Compound, Space group, Case, Functional, Energy to exchange two nearby atoms [eV]
GeS2, P42/nmc, "Ge and S on each other's sites, charge: 0", ML-r2SCAN+rVV10, 3.4